| compound | space group | system | functional | enthalpy of solution from the pure element [eV] |
|---|---|---|---|---|
| Sb | #225 | Pt in dilute solid solution | ML-r2SCAN meta-GGA | -0.44 |
| Ir | #225 | Nb in dilute solid solution | ML-r2SCAN meta-GGA | -2.17 |
| Au | #223 | Al in dilute solid solution | ML-r2SCAN meta-GGA | -0.86 |